These calculated values have been blurred a little, so none is exact

bixbyite In$_{2}$O$_{3}$, Si$_{In}$–N$_{O}$ complex by approximate DFT-HSE06 (remark: the host may rearrange around N_O–Si_In(+2)) => transition level above valence band (+2/0) 1.75 eV
alpha-quartz SiO2 (space group P3221), F on O's site next to interstitial F by approximate DFT-HSE06 => transition level above valence band (0/-2) 7.11 eV
cubic diamond (C), H$_{i}$–B$_{C}$ complex by approximate DFT-HSE06 => transition level above valence band (0/-1) 3.94 eV
m-ZrO$_{2}$, V$_{O}$–Ta$_{Zr}$ complex by approximate DFT-HSE06 => transition level above valence band (+3/+2) 4.04 eV
monoclinic HfO$_{2}$, Li$_{i}$–Sr$_{Hf}$ complex by approximate DFT-HSE06 (remark: at or just beyond a band edge in HSE06) => transition level above valence band (-1/-2) 5.98 eV
ZrSiO$_{4}$ (space group I4$_{1}$/amd), H$_{i}$–H$_{i}$ complex by approximate DFT-HSE06 => transition level above valence band (0/-2) 5.52 eV
rutile GeO2 (space group P42/mnm), Sb on Ge's site next to a vacancy of O by approximate DFT-HSE06 (remark: at or just beyond a band edge in HSE06) => transition level above valence band (+1/0) 3.71 eV
wurtzite AlN, Zn$_{Al}$–Ge$_{Al}$ complex by approximate DFT-HSE06 => transition level above valence band (0/-2) 5.01 eV
ZB GaAs, Sn$_{Ga}$–As$_{Ga}$ complex by approximate DFT-HSE06 => transition level above valence band (+2/+1) 1.1 eV
hafnium zirconium oxide (HfZrO$_{4}$) (space group Pc), W$_{Hf}$–Sr$_{Hf}$ complex, an ordered alloy by approximate DFT-HSE06 => transition level above valence band (-2/-3) 4.7 eV
4H-SiC, P$_{C}$–Cl$_{C}$ complex by approximate DFT-HSE06 => transition level above valence band (+1/0) 2.69 eV
theta-Al2O3 (space group C2/m), N on O's site next to a vacancy of Al by approximate DFT-HSE06 (remark: N_O–v_Al can rearrange into a lower defect) => transition level above valence band (+1/0) 2.29 eV
wurtzite BeO, V$_{Be}$–Li$_{Be}$ complex by approximate DFT-HSE06 (remark: Li_Be–v_Be(+1) can rearrange into a lower defect; Li_Be–v_Be can rearrange into a lower defect) => transition level above valence band (+1/0) 0.22 eV
beta-Ga2O3 (space group C2/m), Fe on Ga's site next to Mg on Ga's site by approximate DFT-HSE06 => transition level above valence band (0/-1) 0.64 eV
wurtzite GaN (space group P6$_{3}$mc), F$_{i}$–Li$_{Ga}$ complex by approximate DFT-HSE06 (remark: Li_Ga–F_i(0) can rearrange into a lower defect; Li_Ga–F_i can rearrange into a lower defect) => transition level above valence band (0/-1) 1.02 eV
Si-I, Si$_{i}$–Au$_{Si}$ complex by approximate DFT-HSE06 (remark: Au_Si–Si_i(+1) has rearranged away from the named sites) => transition level above valence band (+1/-1) 1.08 eV